# Approximate values from a learned model for known or invented materials (not calculations)

Pb3Y8Bi5Te24 in Cmc21, (010) surface by ML-r2SCAN+rVV10 => surface energy 0.2 J/m²
Hf5Al3C (102) surface in P4/mmm by ML-DFT (r2SCAN) => surface energy 2.1 J/m²
Mg(ClO4)2·2H2O (11-1) surface in C2/m by ML-DFT (r2SCAN) => surface energy 0.2 J/m²
LiBaGa in P63/mmc, (10-13) surface by ML-DFT (r2SCAN) => surface energy 0.5 J/m²
Zn6Ge2PtO12 (01-1) surface in P-1 by ML-DFT (r2SCAN) => surface energy 1.0 J/m²
La5Ni4 (121) surface in Pnma by ML-DFT (r2SCAN) => surface energy 0.9 J/m²
RbScTe2 (10-17) surface in R-3m by ML-DFT (r2SCAN) => surface energy 0.3 J/m²
Fe2RuPt (113) surface in P4/mmm by ML-DFT (r2SCAN) => surface energy 2.3 J/m²
NaCuSnTe2 (001) surface in Pnma by ML-r2SCAN+rVV10 => surface energy 0.3 J/m²
CdIn2SiBi4 (110) surface in I-42m by ML-r2SCAN+rVV10 => surface energy 0.5 J/m²
vanadium disilicide (10-11) surface in P6422 by ML-DFT (PBEsol) => surface energy 2.3 J/m²
Hf2Zr5Si4N4 in R-3m, (0001) surface by ML-DFT (PBEsol) => surface energy 1.2 J/m²